Estimated by a model fitted to DFT

## β-SiC, Be on the C site next to F on the Si site (Be_C–F_Si)
ML-predicted HSE06 results
pair binding energy (n-type limit, E_F = E_c, positive = bound): 3.18 eV

## α-Al2O3, As on the Al site next to the O self-interstitial (As_Al–O_i)
ML-HSE06 results
remark: shallow levels aren't counted
E(2-/4-) - E_VBM: 6.69 eV

## ferroelectric orthorhombic HfO2, Lu on the Hf site next to Na on the Hf site (Lu_Hf–Na_Hf)
estimated HSE06 results
remark: shallow levels aren't counted
E(+/0) - E_VBM: 0.59 eV